Estimated by a model fitted to DFT

zinc-blende GaP (F-43m), N on P's site next to interstitial Na; ML-predicted HSE06; pair binding energy (Fermi level at the valence band maximum, positive means attraction) -0.03 eV
4H-SiC (P63mc), Be on Si's site next to interstitial N; estimated HSE06; pair binding energy ((Be_Si-N_i)′ formed from Be_Si′ + N_i^{×}, positive means attraction) 2.4 eV
CuAu-I ordered InGaAs2, aluminum dopant on a gallium site paired with a boron dopant on an indium site, alloy in an ordered configuration; ML-HSE06; pair binding energy (neutral defects, positive means attraction) 0.01 eV
β-Ga2O3, yttrium dopant on a gallium site paired with the vanadium interstitial; ML-estimated HSE06; pair binding energy (Fermi level in the middle of the gap, positive means attraction) 0.05 eV